Neural-network predictions (not first-principles results).

TlPb2BiSe4 [R-3m], (01-15) surface by ML-r²SCAN+rVV10 => surface energy 0.40 J/m2
SiAs2Se4 [P42/m], (110) surface by ML-r²SCAN+rVV10 => surface energy 0.19 J/m2
N4 O1 Si4 [P-3m1, no. 164], (11-21)-oriented surface by ML-DFT (r2SCAN) => surface energy 2.45 J/m2
Bi1 Cu3 Se4 [I-42m, no. 121], (111)-oriented surface by ML-DFT (r2SCAN) => surface energy 0.30 J/m2